Estimates, from a fitted model

# ML-estimated energy gap [eV]
AsGeInS = 1.09
Na2Ca0.3Sr0.7SnS4 = 2.94
Cu2.1Zn1.02Ge0.77Si0.19Sn0.01Se4 = 1.47
N0.9P0.1 = 4.80
CsRb(SbSe4)2 = 1.74
GeIn2Li2Te6 = 1.21
AlP0.4Sb0.6 = 1.72
Hg3Rb2S8Si2 = 2.85
CeLa2Mg6P7 = 0.90
InAg1.75Sb5.69As0.06Se11 = 0.95
I4Se = 1.20
As2Ge3 = 0.78
CuNaS3Zr = 1.51
Ga5InP6 (F-43m) = 2.25
KLu7Se11 = 1.92
Mg3ZnS3.2Se0.8 (P-43m) = 4.08
BaNiS5Sc2 = 1.15
BMg3MnN5W = 2.01
BaSnN2 = 1.74
AgFeGeO4 = 2.18
Ag3S4Ta = 2.61
Ag20F28MgN2 = 2.63
NaPS4Zn = 3.39
CsSnCl0.73Br2.27 = 2.05
Ti0.27Pb0.73O = 2.17
K3RbSe8Sn3 = 2.10
Cr3CuK2Se6 = 0.92
Bi4BrNbO8 = 2.63
BiMn2S9Sb2V = 0.95
Ga2Sn0.2Ge0.8PbSe6 = 1.90
BaCa2Ge2MgO8 = 5.45
Na0.9K0.1NiO2 = 0.79